Estimates from a network trained on simulations for known or invented materials:

With ML-r2SCAN+rVV10, we obtain for amorphous Si82Al7La6B5 oxynitride with 38% N (remark: a learned potential made the glass) an E-modulus of 124 GPa. With ML-r2SCAN+rVV10 with HSE06 band edges, we obtain for Fd-3m LaNi2(110) on Pnma YF3(111) (remark: this method failed a lab check) an electron Schottky barrier of 2.84 eV. Calculations on a (20-1) slab of Gd3OPSe2 (C2/m) (from the bulk band edges) with ML-hybrid DFT (HSE06) yield an ionization potential (IP) of 5.27 eV. Calculations on CoGa7(LaAs4O16)(AsO4)5 (R-3) with ML-r2SCAN+U yield an estimated band gap Eg of 2.49 eV. With ML-hybrid DFT (HSE06), we obtain for scandium oxyhydroxide (Pnma) a clamped-ion dielectric permittivity ε(∞) of 3.39. Calculations on δ-NbN(100) deposited on cubic LiBr(110) with ML-r2SCAN+rVV10 with HSE06 band edges (remark: this method failed a lab check) yield an electron Schottky barrier of 2.20 eV. With ML-r2SCAN+rVV10 with HSE06 band edges, we obtain for Zr on Ho's site in CsHoZnS3 (Cmcm) (remark: further charges may be stable; 4f levels left out) an E(0/-1) - E_VBM of 3.46 eV. With ML-r2SCAN with HSE06's shift, we obtain for amorphous Mg81Ag19 oxide (remark: a learned potential made the glass; this method failed a lab check) an estimated Tauc-plot optical bandgap of 3.02 eV. With ML-hybrid DFT (HSE06), we obtain for a (10-1) slab of BaCdAs2O7 (P-1) (from the bulk band edges) an ionization potential (IP) of 8.08 eV. With ML-DFT (r2SCAN), we obtain for MgInAlF6 (P312) an estimated band gap Eg of 4.55 eV. With ML-HSE06 + spin-orbit coupling, we obtain for the ZnCdSe (Zn fraction 0.875)–InAlAs (In fraction 0.125) heterointerface, (110) orientation, at the in-plane lattice constant of InP (remark: this method failed a lab check) a conduction-band offset (In0.125Al0.875As minus Zn0.875Cd0.125Se) of 0.57 eV. Calculations on a Ca monovacancy in CaMg(SiO3)2 (R-3) (in the growth limit that most favours this defect) with ML-r2SCAN with HSE06 band edges (remark: further charges may be stable) yield a defect formation enthalpy with the Fermi energy at midgap of 0.38 eV. With ML-DFT (r2SCAN), we obtain for crystalline Ta3ZrC4 on top of a-HfO2 (remark: a learned potential made the glass) an unrelaxed work of separation of 1.91 J m⁻². With ML-r2SCAN+rVV10 with HSE06 band edges, we obtain for tetragonal Cu2ZnSnSe4(100) covered by tetragonal CdSiAs2(101) a valence-band offset (CdSiAs2 minus Cu2ZnSnSe4) of 0.08 eV. With ML-r2SCAN+rVV10, we obtain for Ti(SO4)2 (C2/m) a mh* of 7.4 m₀. Calculations on N substituting for O in BaZn2(AsO4)2 (P2_1/c) with ML-DD-RSH-CAM (remark: further charges may be stable) yield an E(0/-1) - E_VBM of 4.95 eV. With ML-r2SCAN with HSE06's shift, we obtain for glassy hafnium barium oxide (Ba/(Hf+Ba) = 0.33) (remark: a learned potential made the glass; this method failed a lab check) an estimated Tauc-plot optical bandgap of 5.41 eV. Calculations on P6/mmm LaCu2(10-10) on P4mm PbTiO3(100) with ML-r2SCAN+rVV10 with HSE06 band edges (remark: this method failed a lab check) yield an electron Schottky barrier of 0.18 eV. Calculations on Y5TiV3N6 (P3m1) with ML-DFT (r2SCAN) yield a compression modulus of 150 GPa. Calculations on Ta2N3 (P-4m2) with ML-DFT (r2SCAN) yield an electrical resistivity at 300 K of 83 μΩ cm. Calculations on the In0.1875Ga0.8125As0.3125Sb0.6875–AlAs heterointerface, (001) orientation, at the in-plane lattice constant of GaAs with ML-HSE06 + spin-orbit coupling (remark: this method failed a lab check) yield a valence-band offset (In0.1875Ga0.8125As0.3125Sb0.6875 minus AlAs) of 1.55 eV. Calculations on amorphous S60Al33Mg7 oxynitride with 36% N with ML-DFT (r2SCAN) (remark: a learned potential made the glass) yield a static dielectric constant ε0 of 7.42. Calculations on a neutral vanadium monovacancy in Ta2V (I4/mcm) (vanadium chemical potential at its upper limit) with ML-DFT (r2SCAN) yield a formation enthalpy of 2.70 eV. With ML-DD-RSH-CAM, we obtain for the H interstitial in Pr5C2Br9 (P2_1/c) (remark: further charges may be stable; 4f levels left out) an E(+1/0) - E_VBM of 1.57 eV. With ML-DFT (r2SCAN), we obtain for glassy Ga-Sc-O (cation ratio Ga:Sc = 91:9) (remark: a learned potential made the glass) an estimated band gap Eg including band-tail states of 3.24 eV. Calculations on Ag3Au5 (Pmm2) with ML-DFT (r2SCAN) yield an enthalpy of formation of -0.06 eV atom⁻¹. With ML-DFT (r2SCAN), we obtain for Sb in Ag at 700 K a segregation free energy at grain boundaries (ΔF_seg) of -0.16 eV. With ML-r2SCAN+rVV10, we obtain for Sr6CaZr(BO3)6 (R-3) a mh* of 10.2 m₀. Calculations on Sn2GeSe3 (Imm2) with ML-r2SCAN, quasi-harmonic to first order yield a mean linear thermal expansion coefficient at 300 K from r2SCAN of 17.4 ×10⁻⁶ K⁻¹. Calculations on a (10-17) slab of Ba4ZnO5 (R-3m) with ML-DFT (r2SCAN) yield a surface energy per unit area of 0.48 J m⁻². Calculations on Ba substituting for Sr in Sr2BiV3O11 (P-1) (in the growth limit that most favours this defect) with ML-r2SCAN with HSE06 band edges (remark: further charges may be stable) yield a defect formation enthalpy with the Fermi energy at midgap of 0.17 eV. With ML-DFT (r2SCAN), we obtain for Ag26Mo7O34 (P2) a r2SCAN high-frequency relative permittivity of 5.67.